Q: What does ML-HSE06 + spin-orbit coupling give for In0.875Ga0.125As/Al0.3125Ga0.6875Sb on Al0.1875Ga0.8125Sb(001) (remark: this method failed a lab check)?
A: The valence-band edge of In0.875Ga0.125As above that of Al0.3125Ga0.6875Sb is -0.39 eV.

Q: What does ML-HSE06 + spin-orbit coupling give for the Al0.375Ga0.625As0.6875P0.3125–GaP0.25Sb0.75 heterointerface, (001) orientation, at the in-plane lattice constant of AlAs (remark: this method failed a lab check)?
A: The valence-band edge of Al0.375Ga0.625As0.6875P0.3125 above that of GaP0.25Sb0.75 is -1.10 eV.

Task: estimate the ML-HSE06 + spin-orbit coupling result for the In0.1875Ga0.8125As–AlAs heterointerface, (001) orientation, at the in-plane lattice constant of GaSb (remark: this method failed a lab check).
Answer: valence-band edge of In0.1875Ga0.8125As above that of AlAs 0.47 eV

Task: estimate the ML-HSE06 + spin-orbit coupling result for the In0.0625Al0.9375As–In0.1875Al0.8125P heterointerface, (001) orientation, at the in-plane lattice constant of Al0.5Ga0.5As (remark: this method failed a lab check).
Answer: valence-band edge of In0.0625Al0.9375As above that of In0.1875Al0.8125P 0.35 eV

Task: estimate the ML-HSE06 + spin-orbit coupling result for the Zn0.4375Cd0.5625Se–In0.625Ga0.375As heterointerface, (001) orientation, at the in-plane lattice constant of InP (remark: this method failed a lab check).
Answer: valence-band edge of Zn0.4375Cd0.5625Se above that of In0.625Ga0.375As -0.84 eV

Task: estimate the ML-HSE06 + spin-orbit coupling result for In0.75Ga0.25As/CdS on InP(001) (remark: this method failed a lab check).
Answer: valence-band edge of In0.75Ga0.25As above that of CdS 1.41 eV

Task: estimate the ML-HSE06 + spin-orbit coupling result for the Zn0.375Cd0.625Se–In0.125Al0.875As0.375Sb0.625 heterointerface, (110) orientation, at the in-plane lattice constant of InAs (remark: this method failed a lab check).
Answer: valence-band edge of Zn0.375Cd0.625Se above that of In0.125Al0.875As0.375Sb0.625 -1.03 eV

Q: What does ML-HSE06 + spin-orbit coupling give for the AlP0.5Sb0.5–GaP heterointerface, (110) orientation, at the in-plane lattice constant of GaAs0.625P0.375 (remark: this method failed a lab check)?
A: The valence-band edge of AlP0.5Sb0.5 above that of GaP is 0.57 eV.

Q: What does ML-HSE06 + spin-orbit coupling give for the AlP–AlAs0.25P0.75 heterointerface, (001) orientation, at the in-plane lattice constant of Al0.1875Ga0.8125P (remark: this method failed a lab check)?
A: The valence-band edge of AlP above that of AlAs0.25P0.75 is -0.24 eV.

Task: estimate the ML-HSE06 + spin-orbit coupling result for In0.375Al0.5Ga0.125N/ZnO on GaN(0001) (remark: this method failed a lab check).
Answer: valence-band edge of In0.375Al0.5Ga0.125N above that of ZnO 0.05 eV

Task: estimate the ML-HSE06 + spin-orbit coupling result for the Zn0.6875Cd0.3125Se–ZnSe0.6875Te0.3125 heterointerface, (001) orientation, at the in-plane lattice constant of GaAs (remark: this method failed a lab check).
Answer: valence-band edge of Zn0.6875Cd0.3125Se above that of ZnSe0.6875Te0.3125 -0.48 eV

Q: What does ML-HSE06 + spin-orbit coupling give for the In0.5Al0.5As0.375P0.625–In0.25Ga0.75As0.75P0.25 heterointerface, (001) orientation, at the in-plane lattice constant of In0.0625Ga0.9375As (remark: this method failed a lab check)?
A: The valence-band edge of In0.5Al0.5As0.375P0.625 above that of In0.25Ga0.75As0.75P0.25 is -0.43 eV.

Q: What does ML-HSE06 + spin-orbit coupling give for the In0.9375Ga0.0625As–In0.0625Al0.25Ga0.6875Sb heterointerface, (001) orientation, at the in-plane lattice constant of GaSb (remark: this method failed a lab check)?
A: The valence-band edge of In0.9375Ga0.0625As above that of In0.0625Al0.25Ga0.6875Sb is -0.48 eV.

Q: What does ML-HSE06 + spin-orbit coupling give for the Al0.8125Ga0.1875N–Cd0.25Zn0.75O heterointerface, (10−10) orientation, at the in-plane lattice constant of ZnO (remark: this method failed a lab check)?
A: The valence-band edge of Al0.8125Ga0.1875N above that of Cd0.25Zn0.75O is -0.46 eV.

Task: estimate the ML-HSE06 + spin-orbit coupling result for the Al0.5625Ga0.4375As–In0.5Al0.3125Ga0.1875P heterointerface, (001) orientation, at the in-plane lattice constant of GaAs (remark: this method failed a lab check).
Answer: valence-band edge of Al0.5625Ga0.4375As above that of In0.5Al0.3125Ga0.1875P 0.35 eV

Task: estimate the ML-HSE06 + spin-orbit coupling result for the In0.5625Al0.4375As0.875Sb0.125–Zn0.3125Mg0.6875Se heterointerface, (001) orientation, at the in-plane lattice constant of InP (remark: this method failed a lab check).
Answer: valence-band edge of In0.5625Al0.4375As0.875Sb0.125 above that of Zn0.3125Mg0.6875Se 1.53 eV

Task: estimate the ML-HSE06 + spin-orbit coupling result for the Al0.9375Ga0.0625Sb–Al0.6875Ga0.3125Sb heterointerface, (001) orientation, at the in-plane lattice constant of Si0.75Ge0.25 (remark: this method failed a lab check).
Answer: valence-band edge of Al0.9375Ga0.0625Sb above that of Al0.6875Ga0.3125Sb -0.12 eV

Task: estimate the ML-HSE06 + spin-orbit coupling result for GaAs/In0.3125Al0.6875P on In0.375Al0.625As(001) (remark: this method failed a lab check).
Answer: valence-band edge of GaAs above that of In0.3125Al0.6875P 0.73 eV

Task: estimate the ML-HSE06 + spin-orbit coupling result for the Al0.8125Ga0.1875N–MgO heterointerface, (0001) orientation, at the in-plane lattice constant of ZnO (remark: this method failed a lab check).
Answer: valence-band edge of Al0.8125Ga0.1875N above that of MgO 0.40 eV

Task: estimate the ML-HSE06 + spin-orbit coupling result for Al0.75Ga0.25N/In0.1875Al0.5Ga0.3125N on GaN(0001) (remark: this method failed a lab check).
Answer: valence-band edge of Al0.75Ga0.25N above that of In0.1875Al0.5Ga0.3125N -0.31 eV

Task: estimate the ML-HSE06 + spin-orbit coupling result for the In0.875Ga0.125P–Al0.0625Ga0.9375Sb heterointerface, (001) orientation, at the in-plane lattice constant of In0.375Al0.625As (remark: this method failed a lab check).
Answer: valence-band edge of In0.875Ga0.125P above that of Al0.0625Ga0.9375Sb -1.30 eV

Task: estimate the ML-HSE06 + spin-orbit coupling result for the Zn0.25Cd0.75Te–Cd0.875Mg0.125Se0.25Te0.75 heterointerface, (001) orientation, at the in-plane lattice constant of CdTe (remark: this method failed a lab check).
Answer: valence-band edge of Zn0.25Cd0.75Te above that of Cd0.875Mg0.125Se0.25Te0.75 0.17 eV

Q: What does ML-HSE06 + spin-orbit coupling give for the Al0.4375Ga0.5625Sb–In0.625Al0.375Sb heterointerface, (001) orientation, at the in-plane lattice constant of In0.125Al0.875Sb (remark: this method failed a lab check)?
A: The valence-band edge of Al0.4375Ga0.5625Sb above that of In0.625Al0.375Sb is -0.11 eV.

Q: What does ML-HSE06 + spin-orbit coupling give for Al0.375Ga0.625As0.1875Sb0.8125/In0.3125Al0.6875P0.5625Sb0.4375 on InP(001) (remark: this method failed a lab check)?
A: The valence-band edge of Al0.375Ga0.625As0.1875Sb0.8125 above that of In0.3125Al0.6875P0.5625Sb0.4375 is 0.60 eV.